Estimates for ideal, clean interfaces

ε-GaSe(0001) with a tetragonal TaAs(101) overlayer
functional: ML-estimated r2SCAN+rVV10
remark: this method failed a lab check: work of separation
work of separation: 0.25 J/m²